Machine-learning estimates, not calculations

Ca(111) deposited on CsS(010) by estimated r2SCAN+rVV10 (remark: this method failed a lab check: work of separation) → work per unit area to separate the interface into two free surfaces 1.2 J/m²
NiSb(10-11) deposited on RuAl(100) by estimated r2SCAN+rVV10 → work per unit area to separate the interface into two free surfaces 3.95 J/m²